| Crystal | Method | Remark | Rigid work of separation [J m⁻²] |
|---|---|---|---|
| Pt3Nb on amorphous Al2O3 | ML-r2SCAN | a learned potential made the glass | 1.7 |
| LaPb on amorphous Al2O3 | ML-r2SCAN | a learned potential made the glass | 2.1 |
| Ni3Zr/hafnium oxide interface, interfacial oxygen 7 nm⁻² | ML-r2SCAN | a learned potential made the glass | 3.5 |
| Au3Al on amorphous ZrO2 with 4.5 O/nm² between them | ML-r2SCAN | a learned potential made the glass | 4.1 |
| MoTi on amorphous ZrO2 with 2 O/nm² between them | ML-r2SCAN | a learned potential made the glass | 3.9 |
| crystalline BaHfC2 on amorphous HfO2 with 7 O/nm² between them | ML-r2SCAN | a learned potential made the glass | 2.6 |
| Ca3V on amorphous Al2O3 | ML-r2SCAN | a learned potential made the glass | 2.9 |
| crystalline Ru3MoN4/hafnium oxide interface | ML-r2SCAN | a learned potential made the glass | 2.0 |